Estimates for ideal, clean interfaces

* Ti3AlN (111)/Ni (100) stack: ML-r2SCAN+rVV10 ideal work of separation 5.12 J/m2
* LaPO4 (001) covered by Pb (001): ML-r2SCAN+rVV10 (remark: this method failed a lab check: a work of adhesion's change between two substrates) ideal work of separation 0.38 J/m2
* P6/mmm SrPd5(11-21) on P63/mmc Ru(0001): ML-r2SCAN+rVV10 ideal work of separation 3.49 J/m2
* P63/mmc Ti(10-11) on Ama2 Sr2SnS4(100): ML-r2SCAN+rVV10 (remark: this method failed a lab check: work of separation) ideal work of separation 2.3 J/m2
* PrB6 (111)/Cr2AlC (0001) stack: ML-r2SCAN+rVV10 ideal work of separation 4.22 J/m2
* B-terminated HfB2 (0001) covered by Rh (111): ML-r2SCAN+rVV10 (remark: this method has passed no lab check, and failed one on pairs that react) ideal work of separation 5.39 J/m2
* CuS2 (100)/PdAs2 (100) stack: ML-r2SCAN+rVV10 ideal work of separation 1.19 J/m2
* InGaSb2 (100) [zincblende (110)]/SiC (110) [F-43m] stack: ML-r2SCAN+rVV10 ideal work of separation 1.75 J/m2
* NaBr (100)/Li3NbO4 (100) stack: ML-r2SCAN+rVV10 ideal work of separation 0.32 J/m2
* MnPt (110)/BiFeO3 (11-20) stack: ML-r2SCAN+rVV10 (remark: this method failed a lab check: work of separation) ideal work of separation 1.99 J/m2
* KAuO2 (010)/cubic SrZrO3 (100) stack: ML-r2SCAN+rVV10 ideal work of separation 0.5 J/m2
* Zr5Te6 (11-20)/cubic SrZrO3 (110) stack: ML-r2SCAN+rVV10 (remark: this method failed a lab check: work of separation) ideal work of separation 1.67 J/m2
* SrWO4 (001)/ZnSe (100) stack: ML-r2SCAN+rVV10 ideal work of separation 0.76 J/m2
* body-centered cubic W (111)/Nb3Sn (111) stack: ML-r2SCAN+rVV10 ideal work of separation 5.87 J/m2
* Fm-3m PtSn2(111) on Pnnm PtO2(010): ML-r2SCAN+rVV10 (remark: this method failed a lab check: work of separation) ideal work of separation 2.33 J/m2
* Pd7Se4 (010)/GdTaO4 (001) stack: ML-r2SCAN+rVV10 (remark: this method failed a lab check: work of separation) ideal work of separation 0.79 J/m2